Machine-learning estimates, not calculations

ML-predicted r2SCAN+rVV10 gives SrSnO₃(001) on PbS(110) a work of separation per unit area of 1.13 J m⁻².
ML-predicted r2SCAN+rVV10 gives Pd₃Te₂(110) on ZrTe₅(010) a work of separation per unit area of 0.62 J m⁻².